Formula & Space group & System & Theory & Result \\
\hline
Cu$_{2}$BeGeO$_{4}$ & I-42m & 300 K & ML-r²SCAN & lattice thermal conductivity without isotope scattering 7.6 W/m-K \\
TaGe$_{2}$/Ga$_{2}$AsP(001) & - & - & ML-r²SCAN & interfacial energy σ 1.18 J/m^2 \\